Approximate values from a learned model for real and hypothetical materials

[ML-r²SCAN+U] Ba2NiTeO6 (Fm-3m, #225): hole mass = 2.25 m_e
[ML-r²SCAN] KLa3O9 (P6/mmm, #191): hole mass = 2.85 m_e